At the ML model of an independent-particle absorption spectrum (r²SCAN, shifted to HSE06's gap) level, Cu₂BeGeS₄ (space group I-4, no. 82) shows a Δn at 589 nm of 0.06.

According to ML-r²SCAN shifted to the HSE06 gap, Na3Sc2NpS6 (space group C2/m) has a Δn at 589 nm of 0.7.

At the ML-r²SCAN+rVV10 shifted to the HSE06 gap level, RbNa2SbBr6 (space group R3) shows a Δn at 589 nm of 0.013.

At the ML-r²SCAN+rVV10 shifted to the HSE06 gap level, C10H13ClO2 (space group P21) shows a Δn at 589 nm of 0.15.

According to ML-r²SCAN+U shifted to the HSE06 gap, CaLa₂CrO₆ (space group C2/m, no. 12) has a Δn at 589 nm of 0.15.

According to ML-r²SCAN+rVV10 shifted to the HSE06 gap, CsAlP₂S₇ (space group I4₁22, no. 98) has a Δn at 589 nm of 0.14.

At the ML-r²SCAN+rVV10 shifted to the HSE06 gap level, Sr₆Ge₂Se₅S₄ (space group R-3c, no. 167) shows a Δn at 589 nm of 0.06.

At the ML-r²SCAN+rVV10 shifted to the HSE06 gap level, ZrB₆TeSe₄S (space group I4/mmm, no. 139) shows a Δn at 589 nm of 0.3.

At the ML-r²SCAN shifted to the HSE06 gap level, ZnSeO₄ (space group P2₁/c, no. 14) shows a Δn at 589 nm of 0.04.

At the ML-r²SCAN+U shifted to the HSE06 gap level, SrCoSO₆ (space group C2, no. 5) shows a Δn at 589 nm of 0.3.

At the ML-r²SCAN+U shifted to the HSE06 gap level, ZrW₇Si₁₆O₄₈ (space group C2, no. 5) shows a Δn at 589 nm of 0.11.

According to ML-r²SCAN shifted to the HSE06 gap, Ba₃Ca₃Ir₃F₂₆ (space group R3, no. 146) has a Δn at 589 nm of 0.11.

According to ML-r²SCAN shifted to the HSE06 gap, La₇Zr₃TlMo₂O₂₃ (space group P6₃, no. 173) has a Δn at 589 nm of 0.03.

At the ML-r²SCAN+rVV10 shifted to the HSE06 gap level, Tl₂LaScTe₄ (space group P2/m, no. 10) shows a Δn at 589 nm of 0.20.

At the ML-r²SCAN+rVV10 shifted to the HSE06 gap level, Nb₂SnMoWS₇ (space group Pnn2, no. 34) shows a Δn at 589 nm of 0.9.

At the ML-r²SCAN+rVV10 shifted to the HSE06 gap level, KPbPS₄ (space group Pnma, no. 62) shows a Δn at 589 nm of 0.11.

According to ML-r²SCAN shifted to the HSE06 gap, Zn₂GaO₂(BO₃) (space group Pbam, no. 55) has a Δn at 589 nm of 0.03.

According to ML-r²SCAN shifted to the HSE06 gap, AlRuF₆ (space group R-3, no. 148) has a Δn at 589 nm of 0.018.

At the ML-r²SCAN+rVV10 shifted to the HSE06 gap level, Cs₂Y₂NpS₆ (space group C2/m, no. 12) shows a Δn at 589 nm of 0.14.

At the ML-r²SCAN+U shifted to the HSE06 gap level, FeTlTeO6 (space group P-31c) shows a Δn at 589 nm of 0.10.

At the ML-r²SCAN shifted to the HSE06 gap + SOC level, LiScF4 (space group Cmcm) shows a Δn at 589 nm of 0.04.

At the ML-r²SCAN+rVV10 shifted to the HSE06 gap level, CuNpCl₆ (space group C2/m, no. 12) shows a Δn at 589 nm of 0.4.

At the ML-r²SCAN+rVV10 shifted to the HSE06 gap level, TcClF₃ (space group P31m, no. 157) shows a Δn at 589 nm of 0.3.

According to ML-r²SCAN shifted to the HSE06 gap, CaGeF6 (space group R-3) has a Δn at 589 nm of 0.0022.

At the ML-r²SCAN+U shifted to the HSE06 gap level, Ca₇Cd(O₂)₈ (space group Pbcn, no. 60) shows a Δn at 589 nm of 0.07.

According to ML-r²SCAN+U shifted to the HSE06 gap, PdZrF6 (space group I4/mmm) has a Δn at 589 nm of 0.03.

At the ML-r²SCAN+rVV10 shifted to the HSE06 gap level, FrUSe2Cl (space group P21/m) shows a Δn at 589 nm of 0.4.

At the ML-r²SCAN+rVV10 shifted to the HSE06 gap level, BaAlZnInS₅ (space group P2₁, no. 4) shows a Δn at 589 nm of 0.05.

At the ML-r²SCAN shifted to the HSE06 gap level, Na3LiIrO4 (space group C2/c) shows a Δn at 589 nm of 0.7.

At the ML-r²SCAN shifted to the HSE06 gap level, YSr₂O₂(AsO₄) (space group Pnma, no. 62) shows a Δn at 589 nm of 0.017.

At the ML-r²SCAN shifted to the HSE06 gap level, Sr₂SmCu₂VO₈ (space group I4/mcm, no. 140) shows a Δn at 589 nm of 0.4.

At the ML-r²SCAN+rVV10 shifted to the HSE06 gap level, KTaNbIrSe₆ (space group P422, no. 89) shows a Δn at 589 nm of 0.9.